Surrogate-model predictions

ML-predicted HSE gives Re interstitial migration in magnesium oxide (MgO) (q = +1) a migration barrier of 1.44 eV.
ML-estimated HSE gives diffusion of O-site I via O vacancies in corundum alumina (q = +3) a migration barrier of 2.98 eV.
estimated r²SCAN predicts that diffusion of Ge-site C via Ge vacancies in germanium (Ge) (q = -1) has a migration barrier of 2.28 eV.
ML-estimated r²SCAN gives Nb interstitial migration in 3C-silicon carbide (q = +4) a migration barrier of 2.58 eV.
estimated HSE gives C interstitial migration in tetragonal zirconia (q = 0) a migration barrier of 1.9 eV.
ML-estimated r²SCAN predicts that Ge interstitial migration in orthorhombic yttrium fluoride (q = +4) has a migration barrier of 1.94 eV.
ML-predicted r²SCAN predicts that W interstitial migration in β-gallium oxide (q = +4) has a migration barrier of 1.37 eV.